Machine-learning estimates for materials that may not exist

With ML-DFT-r2SCAN, we obtain for cubic Al2Ba6Pt [Fm-3m, #225] a bare plasma frequency ωpl of 2.10 eV.
With ML-DFT-r2SCAN, we obtain for orthorhombic AlMo2Ru [Immm, #71] a bare plasma frequency ωpl of 5.36 eV.